ML estimates for materials that may not exist (not calculations)

Within ML-r²SCAN+rVV10, cubic CuI(110) grown on cubic InP(100), lattice match 2 (remark: this method failed a lab check) is found to have a work of separation of 0.88 J/m². Within ML-r2SCAN, Si₂₀.₅Ta₁₂O₆₀N₇.₄ glass (remark: a learned potential made the glass) is found to have an estimated gap with tail states of 3.00 eV. AuAgPd₂ (I4/mmm) was studied in ML-r2SCAN, where its energy of formation equals -0.10 eV per atom. Within ML-HSE06, a Zn₂MgSe₃(110) slab (Cmc2₁) (from the bulk band edges) is found to have an ionization potential of 6.54 eV. A neutral Zr vacancy in Ir₃ZrCa₂Ge₄ (P4̄m2) (Zr-rich) was studied in ML-r2SCAN, where its defect formation energy equals 2.87 eV. Nb₃Au deposited on GaAs(110) was studied in ML-r2SCAN, where its interface energy equals 0.71 J/m². NbGe₄As₃O₈ (P3̄m1) was studied in ML-r2SCAN, where its shear modulus equals 25.1 GPa. Sc7Si3SnPt21 (I4mm) was studied in ML-r2SCAN, where its energy of formation equals -1.09 eV per atom.